All results below come from a machine-learned surrogate that estimates what the named method would give; none is a calculation or measurement. Some random noise has been added.

Applied to Cr(110) bonded to WB(112) with C at an areal density of 13.0 nm^-2 in between (remark: not checked against measurements), ML-estimated r2SCAN meta-GGA gives the relaxed film-substrate work of separation as 2.0 J/m^2.
Entry for the Ru(0001)/Ti-terminated PbTiO3(100) junction incorporating C at a dose of 1.4e15 cm^-2 (remark: this method failed a lab check: a work of adhesion's change between two substrates): ML-estimated r2SCAN+rVV10 relaxed work of separation (impurity left on the energetically preferred surface) = 1.48 J/m^2.
In ML-estimated r2SCAN meta-GGA, the relaxed work of separation (cost per unit area of detaching the film, with the impurity on the more favourable face) associated with CuAu(101) bonded to C49-structured TiSi2(010) with S at a dose of 2.4e14 cm^-2 in between (remark: not checked against measurements) is 1.12 J/m^2.
For reference, the ML-estimated r2SCAN meta-GGA work of separation (relaxed, with the impurity staying on whichever surface gives the lower energy) for a film of Mo(110) on ε-TaN-structured TaN(11-20) with B at a dose of 2.6e14 cm^-2 at the interface (remark: not checked against measurements) is 2.46 J/m^2.
We consider a layer of Na(110) on a substrate of Sc2O3(110) with an amount of B equivalent to 1.33 ML sandwiched between them (remark: not checked against measurements), for which the ML-estimated r2SCAN meta-GGA relaxed work of adhesion is about 1.1 J/m^2.
The ML-estimated r2SCAN+rVV10 result for the separation energy per unit area (after relaxation, impurity kept on the side that minimizes the energy) of an overlayer of TiN(001) on rock salt-structured TaN(110) with 0.42 ML of H at the buried interface (remark: this method has passed no lab check, and failed one on pairs that react) is about 0.8 J/m^2.
